ML estimates for possibly hypothetical materials (not simulated directly):

compound, symmetry, theory, energy of formation [eV/atom]
rhombohedral Hf3O, "R3m, rhombohedral", ML-DFT (r2SCAN), -1.43
cubic TiSb (titanium monoantimonide), "P213, cubic", ML-DFT (r2SCAN), -0.50